Values estimated by a neural network for known or invented materials

TiMnFeCo2CuO8 in P-1 by ML-r2SCAN+U → transverse elastic wave velocity vt 3.45 km/s
Mg2NbPt3Sb3 in Cc by ML-r²SCAN → transverse elastic wave velocity vt 2.39 km/s
intermetallic Sr₂LaAl₉ in #166 by ML-r²SCAN → transverse elastic wave velocity vt 3.26 km/s
KBiN₄O₈ in #63 by ML-r²SCAN → transverse elastic wave velocity vt 1.79 km/s